Surrogate-model predictions

Formula; Functional; Remark; Work of separation (WoS) [J/m2]
cubic Au(110)/tetragonal ZnF2(100) interface; surrogate r2SCAN+rVV10; this method failed a lab check: work of separation; 0.5
P-6m2 WC(11-20) on Fm-3m Ar(111); surrogate r2SCAN+rVV10; this method failed a lab check: work of separation; 0.1